Estimated by a model fitted to DFT

Calculations on Y interstitial migration in monoclinic ZrO2 (q = +3) with ML-estimated r²SCAN yield a migration barrier of 2.15 eV. Calculations on V_{Si}-mediated Co_{Si} diffusion in 3C-SiC (q = -2) with surrogate r²SCAN yield a migration barrier of 3.43 eV. With surrogate HSE, we obtain for a pair made of a Ta atom occupying a Si lattice site and a C atom occupying a N lattice site in beta-Si3N4 a binding energy (neutral pair from neutral constituents, isolated defects minus complex) of 2.83 eV. Calculations on Se interstitial migration in rhombohedral YOF (q = 0) with ML-predicted r²SCAN yield a migration barrier of 1.19 eV. Calculations on a pair made of a Li atom occupying a Hf lattice site and a F atom occupying an O lattice site in monoclinic HfO2 [P21/c, #14] with ML-estimated HSE (remark: shallow levels aren't counted) yield a (+2/+1) double donor level below the conduction band of 5.41 eV. With surrogate r²SCAN, we obtain for Cd migration by the vacancy mechanism in Al2O3 [C2/m] (θ-phase, on Al's site, paired with a vacancy of Al, charge -4) a migration barrier of 2.38 eV. Calculations on Be on Hf's site next to Mg on Hf's site in HfSiO4 [I41/amd] with surrogate HSE yield a binding energy (Be_{Hf} (q = +1) + Mg_{Hf} (q = 0) -> (Be_{Hf}–Mg_{Hf}) (q = +1), isolated defects minus complex) of 1.2 eV. With estimated HSE, we obtain for a pair made of a Be interstitial and a Re atom occupying a Mo lattice site in 2H-MoS2 (remark: shallow levels aren't counted) a (+3/+2) triple donor level above the valence band of 0.16 eV. Calculations on Hf on B's site next to Si on B's site in h-BN [P63/mmc] with estimated HSE yield a binding energy (Hf_{B} (q = -1) + Si_{B} (q = -1) -> (Hf_{B}–Si_{B}) (q = -2), isolated defects minus complex) of 0.83 eV. With ML-HSE, we obtain for a pair made of a Mg atom occupying an Y lattice site and a Lu atom occupying an Y lattice site in cubic Y2O3 (remark: shallow levels aren't counted) a (+1/0) donor level above the valence band of 0.85 eV. Calculations on a pair made of an O interstitial and an Al atom occupying a Ca lattice site in CaF2 [Fm-3m, #225] with estimated HSE yield a binding energy (neutral pair from neutral constituents, isolated defects minus complex) of 5.44 eV. Calculations on a pair made of a Na interstitial and a Na atom occupying a Ge lattice site in rutile GeO2 with ML-estimated HSE (remark: shallow levels aren't counted) yield a (0/-1) acceptor level above the valence band of 1.04 eV.